Estimated by a model fitted to DFT

crystal; space group; system; method; result
monoclinic HfO2; -; one Co atom in an interstitial position next to a single Ti atom replacing Hf; estimated HSE06; binding energy of the +1 complex 0.37 eV
cubic InP; F-43m; P atom occupying an In site paired with an extra, interstitial Cl atom; surrogate HSE06; binding energy (positive if they attract) (P_In(+2) + Cl_i(-1) → P_In–Cl_i(+1)) 1.34 eV
diamond; -; one Ni atom in an interstitial position immediately neighbouring N at a site normally held by C; ML-estimated HSE06; binding energy for N_C(0) + Ni_i(0) → N_C–Ni_i(0) 2.05 eV
hafnon, HfSiO4; -; vacant Hf site and a single Hf vacancy on neighbouring sites; surrogate HSE06; binding energy (attraction positive) for v_Hf(-2) + v_Hf(-2) → v_Hf–v_Hf(-4) 0.5 eV
ZnTe; F-43m; Te monovacancy immediately neighbouring the Ti-on-Zn substitution; ML-predicted HSE06; binding energy (positive if they attract) (Ti_Zn(0) + v_Te(0) → Ti_Zn–v_Te(0)) 0.5 eV
sapphire (Al2O3); -; Na on Al's site next to a vacancy of O; surrogate HSE06; binding energy for all-neutral constituents 7.97 eV
silicon; -; complex of the Li interstitial and Bi substituting for Si at nearest-neighbour separation; surrogate HSE06; binding energy for all-neutral constituents 0.18 eV
BN; F-43m; nearest-neighbor pair of a boron vacancy and strontium on the boron site; estimated HSE06; equilibrium binding energy at mid-gap 2.4 eV
HfZrO4; Pc; 1NN complex of a single N atom replacing O with the Fe_Zr substitutional defect, an ordered alloy; ML-predicted HSE06; binding energy (positive if they attract) (between neutral defects) 1.58 eV
InGaZnO4; P2/m; nearest-neighbor pair of the Zn vacancy and Si replacing an In atom, an ordered alloy; ML-predicted HSE06; binding energy (positive if they attract) (between neutral defects) 2.54 eV
2H-AlN; -; 1NN complex of Ge at a site normally held by Al with the Mn_Al substitutional defect; ML-estimated HSE06; neutral-state association energy 3.54 eV
4H-SiC; P63mc; one Mg atom in place of a host Si atom paired with the Ni_i defect at nearest-neighbour distance; estimated HSE06; binding energy (positive if they attract) (between neutral defects) 2.37 eV
SiGe, ordered as zinc blende (the real alloy is random); -; P on Si's site next to Sc on Ge's site; surrogate HSE06; binding energy of the neutral pair 1.95 eV
monoclinic Ga2O3; -; complex of substitutional Ca on the Ga sublattice and Sn on the Ga site; ML-predicted HSE06; binding energy (positive if they attract) (Fermi level at the host's own trapped hole's level) -0.07 eV
tetragonal SrTiO3; -; Te occupying one O site immediately neighbouring a single Mg atom replacing Ti; ML-HSE06; binding energy of the pair in charge state -2 0.18 eV
monoclinic ZrO2; -; Ca_Zr-W_Zr pair; ML-predicted HSE06; binding energy (attraction positive) for Ca_Zr(0) + W_Zr(+2) → Ca_Zr–W_Zr(+2) 0.34 eV